Output of a DFT surrogate for known or invented materials.

Compound & Space group & Functional & Shear modulus μ [GPa] \\
\hline
Pd2Ag & P4/nmm & ML-DFT (r2SCAN) & 45 \\